amorphous Si73W27 oxynitride with 56% N / ML-r2SCAN (remark: a learned potential made the glass) / dielectric constant κ (static): 9.2
amorphous Zn47Si42Sb11 oxide / ML-r2SCAN (remark: a learned potential made the glass) / dielectric constant κ (static): 8.5